# Approximate values from a learned model for known or invented materials (not simulated directly)

ML-r2SCAN run on Ge1 Li2 N2 (I4̄2d), v_N⁰ defect, N-rich regime finished: energy of formation = 3.2 eV